Surrogate-model predictions

1. AlN, Mn(Al)-V(N): surrogate HSE06 binding energy of the complex ((Mn(Al)–V(N))^0 from Mn(Al)^- + V(N)^+, positive means attraction) 1.52 eV
2. monoclinic HfO2 in P21/c, Be on Hf's site next to Si on Hf's site: ML-HSE06 binding energy of the complex ((Be(Hf)–Si(Hf))^3- from Be(Hf)^2- + Si(Hf)^-, positive means attraction) 0.35 eV
3. Si, Co(i)-H(i): surrogate HSE06 binding energy of the complex ((Co(i)–H(i))^0 from Co(i)^+ + H(i)^-, positive means attraction) 1.27 eV
4. 3C-SiC in F-43m, N on Si's site next to Sn on Si's site: estimated HSE06 binding energy of the complex (Fermi energy at mid-gap, positive means attraction) 0.23 eV
5. GaN, S(N)-Be(i): surrogate HSE06 binding energy of the complex ((S(N)–Be(i))^+ from S(N)^+ + Be(i)^2+ + 2 e⁻, positive means attraction) -0.38 eV
6. beta-Ga2O3, Cr(i)-Li(i): ML-predicted HSE06 binding energy of the complex (neutral pair from neutral constituents, positive means attraction) 0.3 eV
7. GaAs, Al(Ga)-Mg(Ga): estimated HSE06 binding energy of the complex (Fermi energy at the conduction band edge, positive means attraction) -0.01 eV
8. alpha-Al2O3 in R-3c, #167, La(Al)-Li(i): ML-estimated HSE06 binding energy of the complex (Fermi energy at the conduction band edge, positive means attraction) 0.82 eV